CuAuH [P4/nmm, No. 129], (101)-oriented surface / ML-RPBE / H adsorption energy (RPBE): 0.22 eV
InAgCa [P6₃mc, No. 186], (101̄7)-oriented surface / ML-DFT (r2SCAN) / H adsorption energy (r2SCAN): -0.41 eV